Surrogate-model predictions

According to surrogate HSE06, the nearest-neighbour pair of an extra H atom between lattice sites and the Cr interstitial in monoclinic HfO2 (remark: shallow levels aren't counted) has a location of ε(+3/+2) above the valence band edge of 2.65 eV.